Machine-learning estimates, not calculations

According to estimated r2SCAN+rVV10, Im-3m Ta(110) on Fm-3m Ir(111) has an ideal work of separation of 6.3 J/m2. At the estimated r2SCAN+rVV10 level, P63/mmc Ta2GaC(0001) on P4/mmm NbIr(101) shows an ideal work of separation of 5.2 J/m2. According to estimated r2SCAN+rVV10, CoGe2(201) on top of cubic GaN(110) (remark: this method failed a lab check: work of separation) has an ideal work of separation of 1.7 J/m2. According to estimated r2SCAN+rVV10, MgAg(111) on top of trigonal La2O3(01-11) (remark: this method failed a lab check: work of separation) has an ideal work of separation of 1.1 J/m2. According to estimated r2SCAN+rVV10, ThRh3(110) on top of Pt(110) has an ideal work of separation of 5.3 J/m2. At the estimated r2SCAN+rVV10 level, RbHoSe2(10-14) on top of V2MoO8(010) shows an ideal work of separation of 1 J/m2. According to estimated r2SCAN+rVV10, Pd4Se(110) on top of hexagonal Si3N4(10-10) (remark: this method failed a lab check: work of separation) has an ideal work of separation of 2.9 J/m2. According to estimated r2SCAN+rVV10, Fm-3m RbCl(100) on I41/a CaWO4(001) has an ideal work of separation of 0.3 J/m2. According to estimated r2SCAN+rVV10, the interface between Fe(110) and Nb2C(01−12) (remark: this method has passed no lab check, and failed one on pairs that react) has an ideal work of separation of 3.7 J/m2. According to estimated r2SCAN+rVV10, Hf2Ge(211) on top of hexagonal MoTe2(0001) (remark: this method failed a lab check: work of separation) has an ideal work of separation of 0.8 J/m2. At the estimated r2SCAN+rVV10 level, the interface between Ni(111) and Mo-ended MoB2(0001) (remark: this method has passed no lab check, and failed one on pairs that react) shows an ideal work of separation of 4.8 J/m2. According to estimated r2SCAN+rVV10, Hf2Ge(112) on top of SrCaSn(100) (remark: this method failed a lab check: work of separation) has an ideal work of separation of 1.9 J/m2.